Approximate values from a learned model for materials that may not exist (not simulated directly)

| Formula | Symmetry | System | Method | Remark | Result |
|---|---|---|---|---|---|
| tetragonal Be$_{2}$CuGaTe$_{4}$ | I$\bar{4}$2m | beryllium–copper anti-site defect pair, charge: 0 | ML-r2SCAN+rVV10 | - | E$_{f}$ (close antisite pair) 0.13 eV |
| tetragonal CdKLiTe$_{2}$ | I$\bar{4}$m2 | - | ML-hybrid DFT (HSE06) | - | predicted VBM–CBM gap 2.25 eV |
| RbNa3Cs4Br8 | R-3m | - | ML-r2SCAN+rVV10 | - | predicted VBM–CBM gap 4.72 eV |
| rhombohedral LaCuO$_{2}$ (01$\bar{1}$2) on cubic SrO (100) | - | - | ML-r2SCAN+rVV10 with HSE06 band edges | - | valence band offset of LaCuO$_{2}$ with respect to SrO 0.51 eV |
| orthorhombic MnNiSn | Cmcm | - | ML-DFT (r2SCAN) | - | predicted VBM–CBM gap 0.00 eV |
| tetragonal CdCu$_{2}$GeSe$_{4}$ | I$\bar{4}$2m | Cr at the Cu position (CrCu) | ML-r2SCAN with HSE06 band edges | further charges may be stable | (0/+1) charge transition level above the VBM 0.67 eV |
| Nb9Fe3Ni2Pd10 | P21212 | - | ML-DFT (r2SCAN) | - | compression modulus 195 GPa |
| MnTi4O10 | I41/a | - | ML-hybrid DFT (HSE06) | - | predicted VBM–CBM gap 3.21 eV |
| junction between GaAs$_{0.4375}$Sb$_{0.5625}$ and Al$_{0.25}$Ga$_{0.75}$As$_{0.0625}$P$_{0.9375}$, pseudomorphic on InP(001) | - | - | ML-HSE06 + spin-orbit coupling | this method failed a lab check | conduction band offset of Al$_{0.25}$Ga$_{0.75}$As$_{0.0625}$P$_{0.9375}$ with respect to GaAs$_{0.4375}$Sb$_{0.5625}$ -0.12 eV |
| junction between In$_{0.25}$Ga$_{0.75}$As$_{0.1875}$P$_{0.8125}$ and In$_{0.1875}$Al$_{0.5}$Ga$_{0.3125}$As, pseudomorphic on GaP(001) | - | - | ML-HSE06 + spin-orbit coupling | this method failed a lab check | conduction band offset of In$_{0.1875}$Al$_{0.5}$Ga$_{0.3125}$As with respect to In$_{0.25}$Ga$_{0.75}$As$_{0.1875}$P$_{0.8125}$ -0.22 eV |
| MoZnSi | P3212 | - | ML-DFT (r2SCAN) | - | ρ(300 K) 43.7 uOhm cm |
| triclinic Gd$_{2}$Ni$_{7}$O$_{10}$ | P$\bar{1}$ | - | ML-hybrid DFT (HSE06) | - | predicted VBM–CBM gap 3.81 eV |